Task: estimate the ML-r²SCAN+rVV10 with HSE06 band edges result for the point defect As<sub>Se</sub> in AsSe<sub>4</sub>Tl<sub>3</sub> [Pmn2<sub>1</sub>] (Δμ at the growth limit of lowest defect ΔH<sub>f</sub>) (remark: further charges may be stable).
Answer: formation energy with the Fermi level at midgap 0.9 eV

Q: What does ML-r²SCAN with HSE06 band edges give for Al on Mg's site in Y3MgAlS7 [P63] (in the growth that favours it most) (remark: further charges may be stable)?
A: The formation energy with the Fermi level at midgap is -0.1 eV.

Task: estimate the ML-r²SCAN+rVV10 with HSE06 band edges result for the point defect H<sub>Se</sub> in BaMgSe<sub>6</sub>Sn<sub>2</sub> [I4/mcm] (Δμ at the growth limit of lowest defect ΔH<sub>f</sub>) (remark: further charges may be stable).
Answer: formation energy with the Fermi level at midgap 1.5 eV

Q: What does ML-r²SCAN with HSE06 band edges give for the point defect Li<sub>i</sub> in BaF<sub>8</sub>Li<sub>2</sub>Zr [I-4] (Δμ at the growth limit of lowest defect ΔH<sub>f</sub>) (remark: further charges may be stable)?
A: The formation energy with the Fermi level at midgap is -1.9 eV.

Q: What does an ML model of the study of a defect (r²SCAN+rVV10, against HSE06's band edges) give for the point defect Eu<sub>i</sub> in Au<sub>3</sub>Ge<sub>3</sub>In<sub>4</sub>MgRbS<sub>12</sub> [C2/m] (remark: further charges may be stable)?
A: The E<sub>f</sub>(defect) at E<sub>F</sub> = (E<sub>V</sub> + E<sub>C</sub>)/2 for the most favorable chemical potentials is 2.0 eV.

Q: What does ML-r²SCAN with HSE06 band edges give for the point defect V<sub>Li</sub> in Li<sub>2</sub>S<sub>4</sub>SiZn [I-4] (Δμ at the growth limit of lowest defect ΔH<sub>f</sub>) (remark: further charges may be stable)?
A: The formation energy with the Fermi level at midgap is 0.1 eV.

Task: estimate the ML-r²SCAN+rVV10 with HSE06 band edges result for the point defect F<sub>S</sub> in ordered BaSe<sub>0.5</sub>S<sub>0.5</sub> [R-3m] (Δμ at the growth limit of lowest defect ΔH<sub>f</sub>) (remark: further charges may be stable).
Answer: formation energy with the Fermi level at midgap -0.6 eV

Task: estimate the ML-r²SCAN+rVV10 with HSE06 band edges result for the point defect V<sub>Se</sub> in ordered AgSbSe<sub>1.5</sub>S<sub>0.5</sub> [C2] (Δμ at the growth limit of lowest defect ΔH<sub>f</sub>) (remark: further charges may be stable).
Answer: formation energy with the Fermi level at midgap 1.2 eV

Q: What does ML-r²SCAN with HSE06 band edges give for interstitial H in Zn2SnSiP4 [I-4] (in the growth that favours it most) (remark: further charges may be stable)?
A: The formation energy with the Fermi level at midgap is 1.7 eV.

Q: What does an ML model of the study of a defect (r²SCAN, against HSE06's band edges) give for the point defect H<sub>i</sub> in ordered Hf<sub>0.5</sub>Ti<sub>0.5</sub>O<sub>2</sub> [P2<sub>1</sub>2<sub>1</sub>2] (remark: further charges may be stable)?
A: The E<sub>f</sub>(defect) at E<sub>F</sub> = (E<sub>V</sub> + E<sub>C</sub>)/2 for the most favorable chemical potentials is -0.2 eV.

Q: What does ML-r²SCAN with HSE06 band edges give for Si vacancy in Sr2SiO4 [Pnma] (in the growth that favours it most) (remark: further charges may be stable)?
A: The formation energy with the Fermi level at midgap is 4.2 eV.

Task: estimate the ML-r²SCAN with HSE06 band edges result for Pm on Ca's site in CaBi4Ti4O15 [Cmc21] (in the growth that favours it most) (remark: further charges may be stable).
Answer: formation energy with the Fermi level at midgap -0.7 eV

Task: estimate the ML-r²SCAN+rVV10 with HSE06 band edges result for the point defect N<sub>Te</sub> in InSiTe<sub>3</sub> [C2/m] (Δμ at the growth limit of lowest defect ΔH<sub>f</sub>) (remark: further charges may be stable).
Answer: formation energy with the Fermi level at midgap 3.3 eV

Task: estimate the ML-r²SCAN with HSE06 band edges result for the point defect Pt<sub>Nb</sub> in beta-bismuth niobate (Δμ at the growth limit of lowest defect ΔH<sub>f</sub>) (remark: further charges may be stable).
Answer: formation energy with the Fermi level at midgap 0.2 eV

Q: What does an ML model of the study of a defect (r²SCAN+rVV10, against HSE06's band edges) give for the point defect N<sub>i</sub> in ordered Hg<sub>0.25</sub>Cd<sub>0.75</sub>S [P-43m] (remark: further charges may be stable)?
A: The E<sub>f</sub>(defect) at E<sub>F</sub> = (E<sub>V</sub> + E<sub>C</sub>)/2 for the most favorable chemical potentials is 4.4 eV.

Task: estimate the ML-r²SCAN with HSE06 band edges result for the point defect Ar<sub>i</sub> in ordered ZnSn<sub>0.5</sub>Si<sub>0.5</sub>As<sub>2</sub> [I-4] (Δμ at the growth limit of lowest defect ΔH<sub>f</sub>) (remark: further charges may be stable).
Answer: formation energy with the Fermi level at midgap 4.2 eV

Q: What does ML-r²SCAN+rVV10 with HSE06 band edges give for the point defect N<sub>Se</sub> in InNa<sub>3</sub>Se<sub>6</sub>Tm<sub>2</sub> [C2/m] (Δμ at the growth limit of lowest defect ΔH<sub>f</sub>) (remark: further charges may be stable)?
A: The formation energy with the Fermi level at midgap is 2.3 eV.

Q: What does ML-r²SCAN+rVV10 with HSE06 band edges give for the point defect Zn<sub>Mo</sub> in MoO<sub>4</sub>Sb [Pna2<sub>1</sub>] (Δμ at the growth limit of lowest defect ΔH<sub>f</sub>) (remark: further charges may be stable)?
A: The formation energy with the Fermi level at midgap is 2.0 eV.

Task: estimate the ML-r²SCAN with HSE06 band edges result for the point defect V<sub>S</sub> in FeSSe [P2<sub>1</sub>/c] (Δμ at the growth limit of lowest defect ΔH<sub>f</sub>) (remark: further charges may be stable).
Answer: formation energy with the Fermi level at midgap 2.6 eV

Q: What does ML-r²SCAN with HSE06 band edges give for the point defect Zr<sub>i</sub> in Cl<sub>8</sub>O<sub>4</sub>U<sub>2</sub>Zr [P-1] (Δμ at the growth limit of lowest defect ΔH<sub>f</sub>) (remark: further charges may be stable)?
A: The formation energy with the Fermi level at midgap is 0.6 eV.

Q: What does ML-r²SCAN with HSE06 band edges give for interstitial Cl in KMg2PTe [C2/m] (in the growth that favours it most) (remark: further charges may be stable)?
A: The formation energy with the Fermi level at midgap is 1.8 eV.

Q: What does an ML model of the study of a defect (r²SCAN+rVV10, against HSE06's band edges, with one trapped carrier's self-interaction removed) give for Cr on Nb's site in Cs2FrNbSe4 [Fddd] (remark: further charges may be stable)?
A: The E<sub>f</sub>(defect) at E<sub>F</sub> = (E<sub>V</sub> + E<sub>C</sub>)/2 for the most favorable chemical potentials is 0.5 eV.

Q: What does ML-r²SCAN with HSE06 band edges give for the point defect Co<sub>i</sub> in C<sub>4</sub>H<sub>10</sub>Sb [P-1] (Δμ at the growth limit of lowest defect ΔH<sub>f</sub>) (remark: further charges may be stable)?
A: The formation energy with the Fermi level at midgap is 2.7 eV.

Q: What does ML-r²SCAN with HSE06 band edges give for Al on Hf's site in AgCrHfS4 [Cm] (in the growth that favours it most) (remark: further charges may be stable)?
A: The formation energy with the Fermi level at midgap is 0.3 eV.

Q: What does ML-r²SCAN with HSE06 band edges give for interstitial Si in Sr2AlSiBO7 [P21] (in the growth that favours it most) (remark: further charges may be stable)?
A: The formation energy with the Fermi level at midgap is 4.5 eV.

Q: What does ML-r²SCAN+rVV10 with HSE06 band edges give for C on Se's site in CdZnSe2 [Cm] (in the growth that favours it most) (remark: further charges may be stable)?
A: The formation energy with the Fermi level at midgap is 4.1 eV.

Task: estimate the ML model of the study of a defect (r²SCAN, against HSE06's band edges) result for the point defect H<sub>i</sub> in ordered NaInTe<sub>0.5</sub>S<sub>1.5</sub> [C2] (remark: further charges may be stable).
Answer: E<sub>f</sub>(defect) at E<sub>F</sub> = (E<sub>V</sub> + E<sub>C</sub>)/2 for the most favorable chemical potentials 1.1 eV

Q: What does ML-r²SCAN+rVV10 with HSE06 band edges give for F on S's site in SnS [Pnma] (in the growth that favours it most) (remark: further charges may be stable)?
A: The formation energy with the Fermi level at midgap is 0.8 eV.

Q: What does ML-r²SCAN with HSE06 band edges give for the point defect Te<sub>As</sub> in AsPSiZn [I2<sub>1</sub>2<sub>1</sub>2<sub>1</sub>] (Δμ at the growth limit of lowest defect ΔH<sub>f</sub>) (remark: further charges may be stable)?
A: The formation energy with the Fermi level at midgap is 1.0 eV.

Task: estimate the ML model of the study of a defect (r²SCAN+rVV10, against HSE06's band edges) result for the point defect K<sub>i</sub> in AlAs<sub>3</sub>In<sub>2</sub> [Cmc2<sub>1</sub>] (remark: further charges may be stable).
Answer: E<sub>f</sub>(defect) at E<sub>F</sub> = (E<sub>V</sub> + E<sub>C</sub>)/2 for the most favorable chemical potentials 2.2 eV

Q: What does an ML model of the study of a defect (r²SCAN, against HSE06's band edges) give for interstitial N in MgO [Fm-3m] (remark: further charges may be stable)?
A: The E<sub>f</sub>(defect) at E<sub>F</sub> = (E<sub>V</sub> + E<sub>C</sub>)/2 for the most favorable chemical potentials is 7.4 eV.

Q: What does ML-r²SCAN+rVV10 with HSE06 band edges give for the point defect Li<sub>Mg</sub> in Hg<sub>2</sub>MgSe<sub>3</sub> [Cmc2<sub>1</sub>] (Δμ at the growth limit of lowest defect ΔH<sub>f</sub>) (remark: further charges may be stable)?
A: The formation energy with the Fermi level at midgap is 0.3 eV.